Estimates, from a fitted model

For each compound: ML-estimated band gap [eV]; ML-estimated formation energy [eV/atom]
C0.97B0.03 3.87, 0.01
Eu0.6Ba0.4Te 2.10, -2.0
IrAl0.02Sb1.98 0.70, -0.40
Rb2Gd4Ag4Se9 [C2/m] 1.72, -1.4
VRe3Si2BiO14 1.49, -2.1
Ag2HgS2(H2O)2 [Cccm] 2.66, -0.47
KYGeTe4 1.07, -0.9
BaSrZnWS6 2.17, -1.4